* Pr₅Ga₄B₅Pt₈ (space group P1): ML-r2SCAN meta-GGA interband part of Im ε(ω) at a photon energy of 5 eV 8.8
* Nb₂PtSe₆ (niobium platinum selenide) (space group Pm): ML-r2SCAN meta-GGA longitudinal sound velocity vL 3.16 km s⁻¹
* Cd2InSiBi3Se10 (space group Pmma): ML-r²SCAN+rVV10 and r²SCAN hole Fröhlich coupling constant 1.73
* intermetallic GaPdRh₂ (space group P4/mmm): ML-r2SCAN meta-GGA fraction of daylight transmitted by a 10-nm-thick film 19.6 %
* Li₂ReN₃ (lithium rhenium nitride) (space group Cmcm): ML-r²SCAN shifted to the HSE06 gap 589 nm birefringence 0.65
* intermetallic Ta₅Fe₄Tl₂ (space group Cmmm): ML-r2SCAN meta-GGA magnetic polarization J 0.003 T
* Mo₅H₅BClF₄N (space group C2/c): ML-r²SCAN+rVV10 hole DOS mass mdh 9.8 m₀
* Cs₂Sc₃Tl₄F₁₅ (cesium scandium thallium fluoride) (space group C2/c): ML-r²SCAN shifted to the HSE06 gap birefringence Δn at long wavelengths 0.0226